Approximate values: calculated results with some random noise added.

Evaluating the association energy (N_O^- + Sc_Mg^+ ⇌ (N_O-Sc_Mg)^0, energy cost of separating the pair) for Sc at the Mg position next to N at the O position (ScMg–NO) in magnesium oxide with approximate HSE06 gives 1.33 eV.
The approximate HSE06 + spin-orbit coupling prediction for the ΔEv (first layer relative to the second layer) of the AlSb0.625As0.375/Al0.4375In0.5625As interface (substrate: AlAs0.375Sb0.625(001)) is about 0.23 eV.
In the case of Li in an interfacial interstitial site of the Si0.75Ge0.25/Si(110) heterostructure (1.19×10¹⁴ cm⁻²) (remark: the alloy is an ordered stand-in), the segregation energy E_seg from the Si0.75Ge0.25 interior from approximate HSE06 is 0.0 eV.
Within approximate r²SCAN+rVV10 with HSE06 band edges, the ΔEv (film relative to the substrate) for hexagonal MgTe (11-20) deposited on cubic HfO2 (110) comes to 3.36 eV.
We consider a-Ti0.50Si0.50/Si interface model 14 with P_Si in plane 4 (site 4, 4 Si in the first shell), for which the approximate r²SCAN (VASP, relaxed) impurity segregation energy from the bulk is about -0.16 eV.
For the (0/-) defect level below the bottom of the conduction band of Cu at the Ga position next to Be at the Ga position (CuGa–BeGa) in gallium arsenide, approximate HSE06 yields 1.11 eV.
The approximate r²SCAN (VASP, relaxed) data give the impurity segregation energy from the bulk for the antimony dopant on germanium site 5 (surrounded by 2 Ti, 2 Ge and 2 Si) in an amorphous Ti0.50(Si,Ge)0.50 contact layer on Si0.5Ge0.5 (wide sample 9) as -1.11 eV.
Note that the approximate HSE06 (3+/2+) defect level below the bottom of the conduction band for N on O's site next to N on O's site in theta-Al2O3 (C2/m) is 5.36 eV.
Method: approximate r²SCAN+rVV10; property: work of adhesion W_adh for rigid separation; structure: monolayer TiS3 on Al(111) (remark: the sheet didn't stay whole); value: 1.44 J/m^2.
What does approximate HSE06 give for the ΔEc (Ge relative to Si) of the Ge/Si(111) interface? 0.5 eV.
At the approximate r2SCAN level, the energy at the top of the highest solute-atom jump for migration of the Zn_Ti–V_Ti pair in titanium (P6_3/mmc, hcp) is 0.7 eV.
Entry for Na on Cu's site next to a vacancy of Cu in Cu2O (Pn-3m): approximate HSE06 association energy (Fermi level in the middle of the gap, energy cost of separating the pair) = 0.90 eV.
Density functional theory with approximate r²SCAN+rVV10 with HSE06 band edges puts the ΔEv (film relative to the substrate) for P21/c ZrO2(11-1) on P21/c TaON(11-1) at -0.78 eV.
The short answer is that the approximate HSE06 ΔEm for 3D migration for migration of the Ge interstitial in calcium fluoride (Fm-3m, fluorite-type, charge state 0) is about 1.1 eV.
